## I in the Pt matrix (T = 600 K)
ML-r²SCAN results
ΔG$_{seg}$ at grain boundaries: -1.03 eV

## InHg$_8$ (I4/mmm, No. 139), In and Hg on each other's sites, charge: 0
ML-r²SCAN results
antisite pair formation energy (nearby sites): 0.06 eV

## Sn$_2$MgF$_6$ (C2/c, No. 15)
ML-HSE06 results
ε$_∞$: 2.81

## amorphous Nb67Ga33 oxide
ML-r2SCAN with HSE06's shift results
remark: a learned potential made the glass; this method failed a lab check
predicted Tauc band gap: 4.32 eV

## Li4FeH6 (R-3c)
ML-r2SCAN+rVV10 results
G: 31.5 GPa

## tetragonal iridium oxide (110)/cubic lanthanum oxide (110) interface
ML-r2SCAN+rVV10 with HSE06 band edges results
remark: this method failed a lab check
E$_c$ − E$_F$ at the interface: 3.00 eV

## Ca6Zr3V2Au3N4 (Cm)
ML-r²SCAN results
predicted VBM–CBM gap: 0.00 eV

## trigonal magnesium chloride (0001) on cubic copper(I) chloride (100)
ML-r2SCAN+rVV10 results
remark: this method failed a lab check
W$_{sep}$: 0.18 J m-2

## PbS2 (I4/mcm), Pb and S on each other's sites, charge: 0
ML-r2SCAN+rVV10 results
antisite pair formation energy (nearby sites): 2.80 eV

## WSSe monolayer (S side down) supported on tantalum(100)
ML-r2SCAN+rVV10 with HSE06 band edges results
remark: this method failed a lab check
E$_c$ − E$_F$ at the interface: 0.71 eV

## MgTe (P63mc), Mg migration by the vacancy mechanism, charge: 2, path: the easiest
ML-r2SCAN+rVV10 on a learned potential's paths results
E$_m$: 0.69 eV

## Li$_5$N (P4$_2$/mnm, No. 136), neutral Vac$_{\mathrm{N}}$, N-rich limit
ML-r²SCAN results
energy of formation: 2.62 eV

## actinium sulfide (R$\bar{3}$m, No. 166), Ac$_{\mathrm{S}}$, defect formation energy minimized over growth conditions
ML-r2SCAN+rVV10 with HSE06 band edges results
remark: further charges may be stable
midgap formation energy: 1.45 eV

## interface of lanthanum scandate with potassium tantalate, pseudomorphic on Ba$_{0.5}$Sr$_{0.5}$Hf$_{0.25}$Sn$_{0.75}$O$_3$(001)
an ML model of a dielectric-dependent hybrid+SOC results
remark: this method failed a lab check
CBM of KTaO$_3$ relative to LaScO$_3$: -2.46 eV

## glassy hafnium titanium zirconium oxide (Hf$_{0.66}$Ti$_{0.23}$Zr$_{0.11}$O$_2$)
ML-r2SCAN+rVV10 results
remark: a learned potential made the glass
material density: 7.90 g/cm^3

## glassy tantalum tin germanium oxide (Sn/(Ta+Sn+Ge) = 0.32, Ge/(Ta+Sn+Ge) = 0.15)
ML-r2SCAN with HSE06's shift results
remark: a learned potential made the glass; this method failed a lab check
predicted Tauc band gap: 4.36 eV